Surrogate-model predictions for known or invented materials (not simulated directly).

crystal, symmetry, method, ε(0)
Sr3Ag2S4, "C2/m, monoclinic", ML-r²SCAN and r²SCAN+rVV10, 13